formula & space group & functional & electron work function [eV] \\
\hline
rhombohedral Mg2PtAg3 (0001) & R-3m & ML-r2SCAN & 3.90 \\
tetragonal AgLiIn4 (102) & I-4 & ML-r2SCAN & 3.91 \\